A machine-learned model estimated all of the following values to approximate the stated functional; they are not calculations or measurements. Some random noise has been added.

In estimated r2SCAN, the interfacial dopant segregation energy associated with an interstitial Pd atom sitting between the Lu3Si5 film and the Si(111) surface (remark: an idealized interface) is about -0.7 eV.
The estimated r2SCAN segregation energy (energy change on moving the dopant from inside the semiconductor to its most stable interface site) for an extra Sc atom between lattice sites where Yb meets Si(111) (remark: an idealized interface) is -2.26 eV.
With the estimated r2SCAN functional, the segregation energy (dopant energy at the best interface site minus that inside the semiconductor) for the Sb_Ge substitutional defect at the buried interface of BaSi-covered Ge(111) (remark: an idealized interface) works out to -1.6 eV.
Estimated segregation energy (best interface site versus semiconductor bulk, negative values favour pile-up) for N on the Si sublattice at the buried interface of Pb (fcc)-covered SiGe(110) (remark: an idealized interface) (estimated r2SCAN): -1.69 eV.
The table lists the estimated r2SCAN dopant segregation energy (positive if the dopant prefers the semiconductor interior to every interface site) for the B_i defect at the interface of Lu5Si3 on Si(001) (remark: an idealized interface) as -3.60 eV.
The interfacial segregation energy for N substituting for Si at the interface between ZrNi2Ga (relaxed from COD 1522464) and SiGe(001) (remark: an idealized interface), according to estimated r2SCAN, is about -2.73 eV.
According to estimated r2SCAN, the dopant segregation energy (best interface site relative to the semiconductor interior, negative if the interface is preferred) for Al at a site normally held by Ge at the Cr/Ge(001) interface (remark: an idealized interface) equals -0.5 eV.
We consider interstitial Zr in the interfacial region of Er/SiGe(001) (remark: an idealized interface), for which the estimated r2SCAN segregation energy (final minus initial energy as the dopant leaves the semiconductor interior for the best interface site) is -2.3 eV.
Applied to the N_i defect at the interface of amorphous Hf0.5Zr0.5O1.45N0.36 on Si(001) (remark: an idealized interface; a learned potential made the glass), estimated r2SCAN gives the segregation energy per dopant atom as about -0.87 eV.
The entry for an interface between TiB2 and Si(111) containing Ni at an interstitial site (remark: an idealized interface) records the estimated r2SCAN segregation energy per atom (most stable interface position minus a position inside the semiconductor) as -1.9 eV.
As for Sc2Pt on Si(110) with Se at a site normally held by Si at the interface (remark: an idealized interface), the segregation energy (energy change on moving the dopant from inside the semiconductor to its most stable interface site) with estimated r2SCAN comes out at -2.3 eV.
For a single Ru interstitial at the interface of WNi4 (relaxed from COD 1523560) on Si(001) (remark: an idealized interface), the segregation energy per dopant atom expected from estimated r2SCAN is -2.06 eV.
Estimated r2SCAN segregation energy (minimum dopant energy over interface sites minus its energy within the semiconductor) for the N-on-Si substitution in the interfacial region of HfSi/SiGe(110) (remark: an idealized interface): about -3.1 eV.
